# Neural-network predictions (not first-principles results)

- AlBa₂PdSr₆ in Fm3̄m, no. 225: ML-DFT-r2SCAN DOS at the Fermi level 0.7 per eV per atom
- Li₂PRbS₄ in I4̄2m, no. 121: ML-r²SCAN+rVV10 shifted to the HSE06 gap α_direct at λ = 589 nm 0 per μm